Properties predicted by machine learning for materials that may not exist (not calculations)

| crystal | space group | case | functional | remark | midgap formation energy [eV] |
|---|---|---|---|---|---|
| Be4TeSe3 | R3m | vacancy on the Se sublattice (V_Se), at the defect's most favorable μ limit | ML-r2SCAN with HSE06 band edges | further charges may be stable | 3.17 |